Estimates, from a fitted model

ML-estimated Debye temperature θ_D [K]:
Hf5Sn2O | 204
Na<sub>0.95</sub>Ba<sub>0.05</sub> | 150
GdSr<sub>0.4</sub>Ba<sub>0.6</sub>NiO<sub>4</sub> | 381
LaAl<sub>2</sub>Au<sub>2</sub> | 232
PtSb<sub>1.61</sub>Sn<sub>0.39</sub> (Pnnm) | 252
Y<sub>2</sub>Zr<sub>6</sub>Cr<sub>2</sub>C<sub>5</sub>N<sub>3</sub> | 531
LaAs<sub>4</sub>P<sub>12</sub> | 334
NbAlIr<sub>2</sub> | 328
CeTlCu<sub>4</sub> | 246
Fe0.45Co0.55Sb2S4 | 245
Ca<sub>0.3</sub>Sr<sub>0.7</sub>Pd<sub>3</sub>P | 232
CrNiSb<sub>6</sub> | 233
CePtPb3 (I4mm) | 148
Sm<sub>2</sub>Cu<sub>2</sub>In | 232
MnSbPt<sub>2</sub> | 167
ZnFe<sub>3</sub>Pt<sub>4</sub> | 300
Tb<sub>0.7</sub>Y<sub>0.3</sub>B<sub>6</sub> | 679
SrTm2CoS5 | 278
SrNiPt<sub>2</sub> | 235
GeAsPd<sub>3</sub> | 224
CeB<sub>2</sub>Ni<sub>2</sub> | 387
W<sub>5</sub>Sn<sub>2</sub>Ga | 318
Ba2Cu3P2O2 (I4/mmm) | 282
AgLaGeS4 | 248